# Values estimated by a neural network

the barium scandium rhenium oxide Ba$_4$ScRe$_2$O$_{12}$ (R$\bar{3}$m, rhombohedral) was studied in ML-DFT (PBEsol), where its resistivity at 300 K equals 103 μΩ cm. Within ML-r2SCAN with hybrid band edges, a-Nb$_{0.9}$Zr$_{0.1}$O$_{2.45}$/GaN (remark: a learned potential made the glass; this method failed a lab check) is found to have an electron barrier of 0.80 eV. Within ML-r2SCAN on a learned potential's paths, yttrium vacancy (V$_{\mathrm{Y}}$) diffusion in yttrium rhodium palladium germanide Y$_3$RhPd$_2$Ge$_3$ (P$\bar{6}$2m, hexagonal) (path: the easiest) is found to have a migration barrier of 2.07 eV. Ti$_4$Ni$_6$MoIr intermetallic (P$\bar{3}$m1, trigonal) was studied in ML-r2SCAN meta-GGA, where its bulk modulus equals 208 GPa. V$_{\mathrm{P}}$ in YMg$_3$AsP$_2$ (R3m, rhombohedral) (defect formation energy minimized over growth conditions) was studied in ML-r2SCAN+rVV10 with HSE06 band edges (remark: further charges may be stable), where its formation energy with Fermi level in mid gap equals 0.95 eV. Within ML-r2SCAN+rVV10, the Zr(0001)/LaAlO$_3$(11$\bar{2}$0) interface (remark: this method failed a lab check) is found to have a work of separation of 2.15 J/m². amorphous Al14As21Te29Se36 was studied in ML-HSE06 hybrid DFT (remark: a learned potential made the glass), where its estimated gap without tail states equals 1.73 eV. Within ML-r2SCAN with HSE06 band edges, the ScSe/AlGaN$_2$(0001) interface (remark: this method failed a lab check) is found to have an electron barrier of 1.35 eV. Within ML-r2SCAN with HSE06 band edges, Mg$_{\mathrm{Al}}$ in calcium aluminum indium nitride Ca$_3$Al$_5$In$_2$N$_9$ (Cmc2$_1$, orthorhombic) (remark: further charges may be stable) is found to have a transition level above valence band (0/-1) of 0.72 eV. Within ML-r2SCAN with HSE06 band edges, V$_{\mathrm{As}}$ in Ta$_2$NbAs$_3$O$_{15}$ (P2$_1$/c, monoclinic) (defect formation energy minimized over growth conditions) (remark: further charges may be stable) is found to have a formation energy with Fermi level in mid gap of 6.24 eV. Within ML-HSE06+SOC, the Ge–In$_x$Ga$_{1-x}$P (x = 0.5625) heterointerface on GaAs(001) (remark: this method failed a lab check) is found to have a hole barrier from the first layer into the second of 0.96 eV. a-HfO$_2$–SiO$_2$–La$_2$O$_3$ (83.8 mol% HfO$_2$, 11.5 mol% SiO$_2$, 4.7 mol% La$_2$O$_3$) was studied in ML-r2SCAN+rVV10 (remark: a learned potential made the glass), where its Young's modulus equals 131 GPa. A (10$\bar{1}$0)-oriented surface of titanium iron silicide TiFe$_3$Si$_2$ (P$\bar{3}$m1, trigonal) (from the bulk band edges) was studied in ML-HSE06 hybrid DFT, where its ionization potential equals 4.40 eV. a-(TiO$_2$)$_{0.582}$(Ta$_2$O$_5$)$_{0.227}$(Nb$_2$O$_5$)$_{0.191}$ was studied in ML-r2SCAN with HSE06's shift (remark: a learned potential made the glass; this method failed a lab check), where its estimated Tauc gap equals 4.17 eV. Interstitial Cs in CsTlAg2F6 (R3) was studied in ML-r2SCAN with HSE06 band edges (remark: further charges may be stable), where its transition level above valence band (+1/0) equals 2.15 eV. amorphous Hf77Zr9B7La7 oxide was studied in ML-r2SCAN meta-GGA (remark: a learned potential made the glass), where its static dielectric constant equals 19.2. Within ML-r2SCAN+rVV10, the (110) surface of NaInSi2O6 (C2/c) is found to have an ionization potential of 7.19 eV. Within ML-HSE06 hybrid DFT, Co$_{\mathrm{Cu}}$ in copper scandium oxide CuScO$_2$ (R$\bar{3}$m, rhombohedral) (remark: further charges may be stable) is found to have a transition level above valence band (0/-1) of 2.95 eV. Hf2Si on InP(110) was studied in ML-r2SCAN meta-GGA, where its interface energy equals 0.40 J/m². Within ML-r2SCAN meta-GGA, a (10$\bar{1}$1)-oriented surface of tantalum hafnium germanide Ta$_3$Hf$_2$Ge$_4$ (R3m, rhombohedral) is found to have a work function of 4.15 eV. Within ML-r2SCAN meta-GGA, Mg$_2$Ge$_2$As$_3$P (C2, monoclinic) is found to have an electronic permittivity of 9.5. Au alloyed with In (T = 800 K) was studied in ML-r2SCAN meta-GGA, where its free energy of segregation to grain boundaries equals -0.24 eV. Within ML-r2SCAN meta-GGA, a neutral Bi vacancy in La5Cu2Bi (I4/mcm) (Bi-rich) is found to have a formation energy of 3.67 eV. A (110)-oriented surface of BaSc$_3$ intermetallic (Fm$\bar{3}$m, cubic) was studied in ML-r2SCAN meta-GGA, where its adsorption energy of H by r2SCAN equals -0.97 eV.